Machine-learning estimates for materials that may not exist (not first-principles results):

## tetragonal AlVGeIrC (space group P42/nnm)
ML-DFT (r2SCAN) results
plasma energy ħω_p: 3.72 eV

## Y2Ir4ZnIn3 (space group P-4m2)
ML-DFT (r2SCAN) results
plasma energy ħω_p: 3.68 eV

## trigonal CaGa5Cu2Ni3Sn (space group P3m1)
ML-DFT (r2SCAN) results
plasma energy ħω_p: 5.27 eV

## orthorhombic Na2CeLu2Sn (space group Imma)
ML-r2SCAN, from the Fermi surface results
average unscreened plasma frequency: 1.98 eV

## LaPtAuIn (space group Pm)
ML-DFT (r2SCAN) results
plasma energy ħω_p: 4.07 eV

## monoclinic Zn8Pt2In (space group C2/m)
ML-DFT (r2SCAN) results
plasma energy ħω_p: 6.15 eV

## tetragonal Sr2CoCuN (space group P4/mmm)
ML-DFT (r2SCAN) results
plasma energy ħω_p: 2.99 eV

## tetragonal Y4Ni3Bi8 (space group P-4m2)
ML-r2SCAN+rVV10 results
plasma energy ħω_p: 4.27 eV

## tetragonal Na3Cd5 (space group I-4m2)
ML-r2SCAN+rVV10, from the Fermi surface results
average unscreened plasma frequency: 4.88 eV

## orthorhombic SrY(BO3)2 (space group Pbam)
ML-DFT (r2SCAN) results
plasma energy ħω_p: 0.85 eV

## Ca2Ni2O (space group Pmmn)
ML-DFT (r2SCAN) results
plasma energy ħω_p: 2.67 eV

## SrLaPdAu (space group Amm2)
ML-DFT (r2SCAN) results
plasma energy ħω_p: 3.97 eV

## tetragonal Fe6AgPd3Au12 (space group P4/mmm)
ML-DFT (r2SCAN) results
plasma energy ħω_p: 5.30 eV

## orthorhombic Mn4Cu3Ag (space group Pmmm)
ML-DFT (r2SCAN) results
plasma energy ħω_p: 4.75 eV

## rhombohedral Sr2Co15Ga2 (space group R-3m)
ML-DFT (r2SCAN) results
plasma energy ħω_p: 3.56 eV

## hexagonal YZn2Ga (space group P63/mmc)
ML-DFT (r2SCAN) results
plasma energy ħω_p: 3.98 eV

## tetragonal Rh4Ga2O (space group I4/mmm)
ML-DFT (r2SCAN) results
plasma energy ħω_p: 3.34 eV

## tetragonal TiAl4GaFe2IrPd3 (space group I4/mmm)
ML-DFT (r2SCAN) results
plasma energy ħω_p: 3.14 eV

## hexagonal Ca2Zn6Ga3 (space group P-62m)
ML-DFT (r2SCAN) results
plasma energy ħω_p: 4.57 eV

## tetragonal TiPt9In2 (space group P4/mmm)
ML-DFT (r2SCAN) results
plasma energy ħω_p: 3.48 eV

## hexagonal BaCoAu3 (space group P63/mmc)
ML-DFT (r2SCAN) results
plasma energy ħω_p: 2.69 eV

## tetragonal MgRhCuGe2 (space group I-4m2)
ML-DFT (r2SCAN) results
plasma energy ħω_p: 5.14 eV

## cubic Ca2CoSi8Pt3 (space group Pm-3m)
ML-DFT (r2SCAN) results
plasma energy ħω_p: 3.71 eV

## monoclinic Sr3Zn2Ge2 (space group C2/m)
ML-DFT (r2SCAN) results
plasma energy ħω_p: 2.76 eV